Estimates from a network trained on simulations for possibly hypothetical materials:

With ML-DFT-r2SCAN, we obtain for Ba2Al3 (Cmce) a SOC-corrected cohesive energy of 3.19 eV/atom.

With ML-r²SCAN+rVV10, we obtain for tetragonal La3MnN5 (I4/mcm) a SOC-corrected cohesive energy of 5.83 eV/atom.

Calculations on orthorhombic MoZrSi (Amm2) with ML-DFT-r2SCAN yield a SOC-corrected cohesive energy of 5.95 eV/atom.

Calculations on tetragonal Ca5AgGa4 (P4/mmm) with ML-DFT-r2SCAN yield a SOC-corrected cohesive energy of 2.87 eV/atom.

Calculations on orthorhombic MgRhSn2 (Cmcm) with ML-DFT-r2SCAN yield a SOC-corrected cohesive energy of 3.68 eV/atom.

Calculations on TaCrPd6 (P4/mmm) with ML-DFT-r2SCAN yield a SOC-corrected cohesive energy of 4.82 eV/atom.

With ML-r²SCAN+rVV10, we obtain for monoclinic La6Sn2NbSe3 (C2/m) a SOC-corrected cohesive energy of 5.23 eV/atom.

Calculations on hexagonal KTa3S6 (P63/mcm) with ML-DFT-r2SCAN yield a SOC-corrected cohesive energy of 5.49 eV/atom.

Calculations on tetragonal Sr2Rh4PdSb3 (P-4m2) with ML-DFT-r2SCAN yield a SOC-corrected cohesive energy of 4.31 eV/atom.

Calculations on tetragonal CrNi6Ru (I4/mmm) with ML-DFT-r2SCAN yield a SOC-corrected cohesive energy of 4.56 eV/atom.

Calculations on trigonal SrSbAsSe4 (P-3m1) with ML-r²SCAN+rVV10 yield a SOC-corrected cohesive energy of 3.38 eV/atom.

With ML-r²SCAN+rVV10, we obtain for orthorhombic BaBi2Se4 (Cmcm) a SOC-corrected cohesive energy of 3.31 eV/atom.

With ML-DFT-r2SCAN, we obtain for Sr2ZnPt2Al3 (Cm) a SOC-corrected cohesive energy of 4.07 eV/atom.

With ML-r²SCAN+rVV10, we obtain for monoclinic CsAgSnSe2 (C2/m) a SOC-corrected cohesive energy of 3.14 eV/atom.

Calculations on La15Lu5Ga3Pd4Au9 (P3m1) with ML-DFT-r2SCAN yield a SOC-corrected cohesive energy of 4.53 eV/atom.

With ML-r²SCAN+rVV10, we obtain for monoclinic MnIrSe4 (P2/m) a SOC-corrected cohesive energy of 3.96 eV/atom.

With ML-r²SCAN+rVV10, we obtain for tetragonal In15SiBi4 (P4/mmm) a SOC-corrected cohesive energy of 2.38 eV/atom.

Calculations on Sr3La2Si10Pt10 (I-4m2) with ML-DFT-r2SCAN yield a SOC-corrected cohesive energy of 5.46 eV/atom.

With ML-r²SCAN+rVV10, we obtain for rhombohedral TlHBr2 (R-3m) a SOC-corrected cohesive energy of 2.21 eV/atom.

With ML-DFT-r2SCAN, we obtain for orthorhombic Pr5Al4Si6Ru10 (Fddd) a SOC-corrected cohesive energy of 5.70 eV/atom.

Calculations on trigonal P2Ni3Sb (P-3m1) with ML-DFT-r2SCAN yield a SOC-corrected cohesive energy of 4.11 eV/atom.

With ML-DFT-r2SCAN, we obtain for Hf4TaSn5 (Pm-3m) a SOC-corrected cohesive energy of 4.87 eV/atom.

With ML-DFT-r2SCAN, we obtain for rhombohedral Ti3CrIr2 (R-3m) a SOC-corrected cohesive energy of 5.79 eV/atom.

With ML-DFT-r2SCAN, we obtain for orthorhombic Sc4Mg3Pt (Pmm2) a SOC-corrected cohesive energy of 3.63 eV/atom.

Calculations on monoclinic Be3In4Bi (C2/m) with ML-DFT-r2SCAN yield a SOC-corrected cohesive energy of 2.50 eV/atom.

Calculations on La4Bi2AsTe (P2/m) with ML-r²SCAN+rVV10 yield a SOC-corrected cohesive energy of 4.84 eV/atom.

Calculations on monoclinic Ag2LaAcS4 (P2/m) with ML-r²SCAN+rVV10 yield a SOC-corrected cohesive energy of 4.87 eV/atom.

With ML-r²SCAN+rVV10, we obtain for RbKPdAs2 (Cmcm) a SOC-corrected cohesive energy of 3.07 eV/atom.

With ML-r²SCAN+rVV10, we obtain for rhombohedral RbCd4As2P (R-3m) a SOC-corrected cohesive energy of 2.25 eV/atom.

With ML-DFT-r2SCAN, we obtain for orthorhombic TiGaNb (Fmm2) a SOC-corrected cohesive energy of 5.02 eV/atom.

Calculations on Sr2Pt3AuGe4 (P-4m2) with ML-DFT-r2SCAN yield a SOC-corrected cohesive energy of 4.53 eV/atom.

Calculations on rhombohedral CaSn2Br6 (R-3m) with ML-r²SCAN+rVV10 yield a SOC-corrected cohesive energy of 3.11 eV/atom.